{"compound": "cubic tantalum beryllium copper oxide (Ta10Be6Cu4O35)", "space_group": "Fd-3m, no. 227", "method": "ML-DFT-r2SCAN", "effective mass of electrons [m_0]": 3.4}